# Machine-learning estimates for known or invented materials (not simulated directly)

Formula; Space group; Case; Method; Remark; Result
ZnV2O6; C2/m; Cr on V's site; ML-HSE06; further charges may be stable; transition level above valence band (+1/0) 1.23 eV
Si₃P₄; P4̄3m, #215; vanadium replacing silicon, growth conditions giving the lowest defect formation energy; ML-r²SCAN with HSE06 band edges; further charges may be stable; formation energy with Fermi level in mid gap 1.92 eV
Al₀.₅In₀.₅As/Al₀.₀₆₂₅In₀.₉₃₇₅P heterostructure grown on GaAs(110); -; -; ML-HSE06 + SOC; this method failed a lab check; hole barrier from the first layer into the second 0.24 eV
amorphous Ga₀.₉₂La₀.₀₈Ox; -; -; ML-r2SCAN; a learned potential made the glass; static dielectric constant 12.3
Ga₁₀Zn₃Ca₃; P1̄, #2; -; ML-vdW-DF-cx; -; formation energy -0.32 eV per atom
francium oxide (Fr₂O); P6₃/mmc, #194; (101̄0)-oriented surface; ML-r²SCAN+rVV10; -; ionization potential 1.88 eV
TiSrN₂; R3̄m, #166; -; ML-r²SCANh; without LO-TO splitting; highest zone-center phonon frequency 652 cm⁻¹
Ta₂CrSr₃O₉; P3̄m1, #164; -; ML-HSE06; -; predicted band gap 0.00 eV
monolayer GaSe on HfSiS; -; -; ML-r²SCAN+rVV10 with HSE06 band edges; this method failed a lab check; electron barrier 1.40 eV
RuCu₄Zn₅Sr₅; Immm, #71; -; ML-r2SCAN; -; plasma frequency 3.15 eV
RhPt₇RuV₂; Cm, #8; -; ML-r2SCAN; -; plasma frequency 3.55 eV
Ti₃Rh₂Te₆S₂; C2/m, #12; (111̄)-oriented surface; ML-RPBE; -; adsorption energy of CO by RPBE -0.91 eV
amorphous Si36Al35Fe29 oxide; -; -; ML-r²SCAN+rVV10; a learned potential made the glass; Young's modulus 89 GPa
Mg₂EuSb₂; P3̄m1, #164; -; ML-PBEsol+U; -; static dielectric constant 16.6
CsHTeOF₄; P2₁, #4; -; ML-r2SCAN; -; hole mass 11.9 m_e
InNdBaO₄; I4mm, #107; (110)-oriented surface; ML-r2SCAN; 4f levels left out; ionization potential 5.43 eV
Rh₅CrMg₂B₂; P2₁/m, #11; -; ML-r2SCAN; -; predicted band gap 0.00 eV
single-layer SnS₂ on a Cu(111) electrode; -; -; ML-r²SCAN+rVV10 with HSE06 band edges; this method failed a lab check; electron barrier 0.25 eV
single-layer PtTe₂ on a NiSi₂(111) electrode; -; -; ML-r²SCAN+rVV10 with HSE06 band edges; this method failed a lab check; electron barrier 0.81 eV
Re₂CeSiC; Cmcm, #63; -; ML-r²SCAN+U; -; bulk modulus 198 GPa
Bi₂PdRuHf₂; I4̄2d, #122; Biᵢ migration, path: the easiest; ML-r²SCAN on a learned potential's paths; -; migration barrier 0.93 eV
Ga₄InPt₃La₂; P4̄m2, #115; (001)-oriented surface; ML-r2SCAN; -; surface energy 1.27 J/m²
monoclinic Y₂Si₂O₇(110)/monoclinic HfS₃(001); -; -; ML-r²SCAN+rVV10 with HSE06 band edges; -; valence offset (film less substrate) -0.85 eV
single-layer SnO on an As(011̄2) electrode; -; -; ML-r²SCAN+rVV10 with HSE06 band edges; this method failed a lab check; electron barrier 2.11 eV
GaSb₀.₅₆₂₅As₀.₄₃₇₅/In₀.₃₁₂₅Al₀.₆₈₇₅As₀.₅P₀.₅ heterostructure grown on GaAs(001); -; -; ML-HSE06 + SOC; this method failed a lab check; electron barrier from the first layer into the second -0.07 eV
SrLaMo4O12; P-1; -; ML-r²SCAN+U; -; formation energy -2.48 eV per atom
La₂Ca₅S₈; C2/m, #12; -; ML-HSE06 with spin-orbit coupling; -; predicted band gap 2.87 eV
RhNi₂Co₇; P3̄m1, #164; -; ML-r2SCAN; -; formation energy 0.02 eV per atom
Li₂Co(OH)₆·2H₂O; P2₁/c, #14; -; ML-r²SCAN+rVV10; -; mean electron effective mass 23.9 electron masses
Hf2Cu on H-terminated diamond(001); -; -; ML-r2SCAN; -; interface energy 1.98 J/m²
Zr₈Si₁₅; P2₁/m, #11; neutral vacant silicon site (Va(Si)), Si-rich regime; ML-r2SCAN; -; formation energy 0.53 eV
monoclinic TiS₃(001)/tetragonal BaS₃(001); -; -; ML-r²SCAN+rVV10 with HSE06 band edges; -; valence offset (film less substrate) 0.70 eV